Estimated by a model fitted to DFT

* ferroelectric orthorhombic HfO2, F-P pair (F_i–P_Hf): ML-predicted HSE06 (remark: shallow levels aren't counted) transition level above valence band (0/-2) 4.38 eV
* 4H-SiC [P63mc], O-N pair (O_Si–N_C): ML-estimated HSE06 (remark: shallow levels aren't counted) transition level above valence band (0/-1) 2.29 eV